Neural-network predictions for real and hypothetical materials (not calculations):

Sn3TiO8 (space group P-1, triclinic) was studied in ML-r²SCAN, where its mean linear CTE at 300 K equals 4.6 ppm/°C.